Task: estimate the ML-r2SCAN+rVV10 result for a ScAl3(110)/CaF2(111) stack (remark: this method failed a lab check).
Answer: work of separation 0.67 J m-2

Task: estimate the ML-r2SCAN+rVV10 result for F-43m ZnTe(100) on Fm-3m ZrN(100) (remark: this method failed a lab check).
Answer: work of separation 1.11 J m-2

Q: What does ML-r2SCAN+rVV10 give for F-43m SiC(110) on Fd-3m La2Hf2O7(110) (remark: this method failed a lab check)?
A: The work of separation is 1.28 J m-2.

Task: estimate the ML-r2SCAN+rVV10 result for P63/mmc PtSn(10-10) on I23 Bi12GeO20(110) (remark: this method failed a lab check).
Answer: work of separation 0.81 J m-2

Q: What does ML-r2SCAN+rVV10 give for Pm-3m LaCd(110) on P42/nmc ZrO2(100) (remark: this method failed a lab check)?
A: The work of separation is 1.79 J m-2.

Task: estimate the ML-r2SCAN+rVV10 result for a TiW(110) [bcc (110)]/BaSe(100) stack (remark: this method failed a lab check).
Answer: work of separation 1.21 J m-2

Task: estimate the ML-r2SCAN+rVV10 result for an AlSb(111)A/BaAl2O4(10-10) stack (remark: this method failed a lab check).
Answer: work of separation 1.58 J m-2

Task: estimate the ML-r2SCAN+rVV10 result for Fm-3m PtIn2(111) on Ia-3 In2O3(100) (remark: this method failed a lab check).
Answer: work of separation 1.74 J m-2

Q: What does ML-r2SCAN+rVV10 give for Cmc21 WP2(010) on I4/mcm TlInSe2(110) (remark: this method failed a lab check)?
A: The work of separation is 0.35 J m-2.

Task: estimate the ML-r2SCAN+rVV10 result for a ZnSiN2(100)/InP(100) stack (remark: this method failed a lab check).
Answer: work of separation 1.67 J m-2

Q: What does ML-r2SCAN+rVV10 give for I4/mmm NbPd3(112) on Pm-3m Ni3Si(111) (remark: this method failed a lab check)?
A: The work of separation is 4.39 J m-2.

Task: estimate the ML-r2SCAN+rVV10 result for a CaO(100)/BaWO4(001) stack (remark: this method failed a lab check).
Answer: work of separation 0.70 J m-2

Task: estimate the ML-r2SCAN+rVV10 result for a RbF(100)/RbGeI3(110) stack (remark: this method failed a lab check).
Answer: work of separation 0.12 J m-2

Task: estimate the ML-r2SCAN+rVV10 result for Pm-3n Cr3Si(100) on Fm-3m PtIn2(110) (remark: this method failed a lab check).
Answer: work of separation 2.74 J m-2

Q: What does ML-r2SCAN+rVV10 give for an A15 W(110)/ZnFe2O4(110) stack (remark: this method failed a lab check)?
A: The work of separation is 3.44 J m-2.

Q: What does ML-r2SCAN+rVV10 give for I4/mmm NbGa3(112) on P-1 HfZrO4(001) [baddeleyite (001)] (remark: this method failed a lab check)?
A: The work of separation is 1.53 J m-2.

Task: estimate the ML-r2SCAN+rVV10 result for a TmN(100)/TiS2(0001) stack (remark: this method failed a lab check).
Answer: work of separation 0.91 J m-2

Q: What does ML-r2SCAN+rVV10 give for R-3m Bi(01-12) on Pnma CuSbS2(001) (remark: this method failed a lab check)?
A: The work of separation is 0.41 J m-2.

Q: What does ML-r2SCAN+rVV10 give for a HfN(100)/CuGaS2(110) stack (remark: this method failed a lab check)?
A: The work of separation is 1.62 J m-2.

Task: estimate the ML-r2SCAN+rVV10 result for a HfSi(110)/CsPbF3(110) stack (remark: this method failed a lab check).
Answer: work of separation 1.11 J m-2

Task: estimate the ML-r2SCAN+rVV10 result for a TbAsO4(110)/monoclinic HfZrO4(001) [ferroelectric hafnia (100)] stack (remark: this method failed a lab check).
Answer: work of separation 1.77 J m-2

Q: What does ML-r2SCAN+rVV10 give for a Na2O(110)/ZrSe2(0001) stack (remark: this method failed a lab check)?
A: The work of separation is 0.47 J m-2.

Q: What does ML-r2SCAN+rVV10 give for F-43m InSb(110) on Pnnm FeP2(010) (remark: this method failed a lab check)?
A: The work of separation is 1.11 J m-2.

Task: estimate the ML-r2SCAN+rVV10 result for an IrO2(110)/InGaO3(0001) stack (remark: this method failed a lab check).
Answer: work of separation 1.63 J m-2

Q: What does ML-r2SCAN+rVV10 give for an AgBr(110)/Bi(01-12) stack (remark: this method failed a lab check)?
A: The work of separation is 0.63 J m-2.

Task: estimate the ML-r2SCAN+rVV10 result for a Cs2O(0001)/Cu(100) stack, coincidence cell 3 (remark: this method failed a lab check).
Answer: work of separation 0.57 J m-2

Q: What does ML-r2SCAN+rVV10 give for Pm-3m CsPbCl3(100) on P42/mbc SeO2(100) (remark: this method failed a lab check)?
A: The work of separation is 0.19 J m-2.

Q: What does ML-r2SCAN+rVV10 give for a MgCl2(0001)/TaB2(0001) stack, coincidence cell 2 (remark: this method failed a lab check)?
A: The work of separation is 0.29 J m-2.

Q: What does ML-r2SCAN+rVV10 give for a FePt(001)/BaSrTi2O6(110) [perovskite (100)] stack, coincidence cell 2 (remark: this method failed a lab check)?
A: The work of separation is 2.56 J m-2.

Q: What does ML-r2SCAN+rVV10 give for a Bi2O3(11-1)/InP(110) stack (remark: this method failed a lab check)?
A: The work of separation is 0.62 J m-2.

Q: What does ML-r2SCAN+rVV10 give for P4/mbm Hf3Si2(100) on Im-3m Mo(110), fit 3 (remark: this method failed a lab check)?
A: The work of separation is 4.21 J m-2.

Task: estimate the ML-r2SCAN+rVV10 result for Pnma Sb2S3(100) on R-3m Sr2NI(10-14) (remark: this method failed a lab check).
Answer: work of separation 0.57 J m-2